## (1 0 1) YTcO surface (P4/nmm, No. 129)
ML-RPBE results
adsorption energy of N by RPBE: -1.17 eV

## Ca4Au3Cu (Pmm2), (001) surface
ML-RPBE results
adsorption energy of H by RPBE: -0.19 eV

## WRh6V5 (Cmmm), (010) surface
ML-RPBE results
adsorption energy of H by RPBE: -0.61 eV

## (1 1 2) ZnIrSi₄ surface (I4₁/amd, No. 141)
ML-RPBE results
adsorption energy of C by RPBE: 3.08 eV

## (1 1 3) Ni₅GeSi surface (P4/mmm, No. 123)
ML-RPBE results
adsorption energy of H by RPBE: -0.79 eV

## (2 1 1) Sc₂RuRh surface (Fm3̄m, No. 225)
ML-BEEF-vdW, on RPBE's structures results
adsorption energy of H by BEEF-vdW: -0.84 eV

## BiSbO4 (P-421m), (110) surface
an ML model of the study of adsorption in HSE06 (starting from r2SCAN's structures) results
adsorption energy of OH by HSE06: 1.45 eV

## (1 1 1) Ra₃Sr₃In₄Fe₄O₁₈ surface (P4̄, No. 81)
an ML model of the study of adsorption in HSE06 (starting from r2SCAN's structures) results
adsorption energy of OH by HSE06: -0.01 eV

## (0 1 0) ZnSiN₂ surface (Cmce, No. 64)
ML-r²SCAN results
adsorption energy of NH3 by r2SCAN: -1.25 eV

## (0001) OsSi surface (R3̄m, No. 166)
ML-RPBE results
adsorption energy of N2 by RPBE: 0.06 eV

## MnPd4Zn3 (R-3m), (21-31) surface
an ML model of the study of adsorption in HSE06 (starting from r2SCAN's structures) results
adsorption energy of NH3 by HSE06: -0.76 eV

## (1 1 0) Y₄PdIn surface (F4̄3m, No. 216)
an ML model of the study of adsorption in HSE06+D4 (starting from r2SCAN's structures) results
adsorption energy of H by HSE06+D4: -1.29 eV

## TaGe2Pt6W3 (Fmm2), (111) surface
ML-RPBE results
adsorption energy of CO by RPBE: -1.48 eV

## CuNi2PtO4 (P-1), (011) surface
ML-RPBE results
adsorption energy of O by RPBE: 2.18 eV

## HfTiO4 (Cmmm), (100) surface
an ML model of the study of adsorption in HSE06+D4 (starting from r2SCAN's structures) results
adsorption energy of H by HSE06+D4: -0.12 eV

## (1 1 1) Ti₂Si₂N₅ surface (P4/mmm, No. 123)
an ML model of the study of adsorption in HSE06 (starting from r2SCAN+rVV10's structures) results
adsorption energy of CO by HSE06: -1.08 eV

## ScCu2Bi2 (Cmcm), (010) surface
ML-r²SCAN results
adsorption energy of CO by r2SCAN: -0.70 eV

## (1 0 0) Co₂AlGe surface (P2₁, No. 4)
ML-RPBE results
adsorption energy of COOH by RPBE: -0.86 eV

## (112̄1) Zr₂BeIn₂Ir surface (P6̄2m, No. 189)
ML-r²SCAN results
adsorption energy of CO by r2SCAN: -2.34 eV

## Nb5C2 (P-3m1), (10-13) surface
ML-RPBE results
adsorption energy of H by RPBE: -1.21 eV

## MnCo2 (I41/amd), (101) surface
an ML model of the study of adsorption in HSE06 (starting from r2SCAN's structures) results
adsorption energy of H by HSE06: -0.72 eV

## DyCu2Ge2 (I4/mmm), (301) surface
ML-r²SCAN results
adsorption energy of H by r2SCAN: -0.14 eV

## (1 1 1) Ba₄SnP surface (P4/mmm, No. 123)
ML-RPBE results
adsorption energy of CO by RPBE: -0.79 eV

## (0 0 1) VGaSi₂ surface (P4₂/mnm, No. 136)
ML-RPBE results
adsorption energy of H by RPBE: -0.03 eV

## (1 1 0) Hf₄PdCu surface (F4̄3m, No. 216)
ML-r²SCAN results
adsorption energy of F by r2SCAN: -3.08 eV

## (0001) NiIr surface (R3̄m, No. 166)
an ML model of the study of adsorption in HSE06 (starting from r2SCAN's structures) results
adsorption energy of O by HSE06: 0.21 eV

## (1 0 0) Sc₃CrGe₄Mo₄O₂₄ surface (C2/m, No. 12)
an ML model of the study of adsorption in HSE06 (starting from r2SCAN's structures) results
adsorption energy of OH by HSE06: -0.03 eV

## (1 3 0) VIr surface (Cmcm, No. 63)
ML-r²SCAN results
adsorption energy of O by r2SCAN: -2.07 eV

## (1 0 0) BeS surface (P4/nnc, No. 126)
ML-BEEF-vdW, on RPBE's structures results
adsorption energy of H by BEEF-vdW: 1.84 eV

## (1 1 2) PtAl₅ surface (I4/mcm, No. 140)
ML-r²SCAN results
adsorption energy of NH3 by r2SCAN: -1.13 eV

## (0 0 1) CsBa₅PuTcO₁₀ surface (I4mm, No. 107)
an ML model of the study of adsorption in HSE06 (starting from r2SCAN+rVV10's structures) results
adsorption energy of H by HSE06: -0.51 eV

## (0 2 1) TiSi₂ surface (Cmcm, No. 63)
ML-RPBE results
adsorption energy of Cl by RPBE: -1.05 eV